Estimated by a model fitted to DFT

According to ML-estimated r2SCAN+rVV10, C2/m CuAl(10-1) on R-3 Y6WO12(10-11) (remark: this method failed a lab check: work of separation) has a work of separation W<sub>sep</sub> of 1.9 J m⁻².
At the ML-estimated r2SCAN+rVV10 level, Pm-3m TmTl(111) on P-3m1 HfTe2(0001) shows a work of separation W<sub>sep</sub> of 1.3 J m⁻².
According to ML-estimated r2SCAN+rVV10, Ti<sub>3</sub>Al (0001) [P6<sub>3</sub>/mmc] grown on SrF<sub>2</sub> (110) [Fm-3m] (remark: this method failed a lab check: work of separation) has a work of separation W<sub>sep</sub> of 0.7 J m⁻².
At the ML-estimated r2SCAN+rVV10 level, BaAg<sub>5</sub> (10-10) [P6/mmm] grown on Pb (100) [Fm-3m] shows a work of separation W<sub>sep</sub> of 1.2 J m⁻².
At the ML-estimated r2SCAN+rVV10 level, YGe (001) [Cmcm] grown on Cd (0001) [P6<sub>3</sub>/mmc] shows a work of separation W<sub>sep</sub> of 1.4 J m⁻².
At the ML-estimated r2SCAN+rVV10 level, ErMg (100) [Pm-3m] grown on Si<sub>3</sub>N<sub>4</sub> (10-10) [P6<sub>3</sub>/m] (remark: this method failed a lab check: work of separation) shows a work of separation W<sub>sep</sub> of 3.5 J m⁻².
According to ML-estimated r2SCAN+rVV10, LiPd (10-11) [P-6m2] grown on WSi<sub>2</sub> (101) [I4/mmm] has a work of separation W<sub>sep</sub> of 2.9 J m⁻².
At the ML-estimated r2SCAN+rVV10 level, Pm-3m Ba3SnO(110) on Pm-3n Nb3Au(110) shows a work of separation W<sub>sep</sub> of 1.8 J m⁻².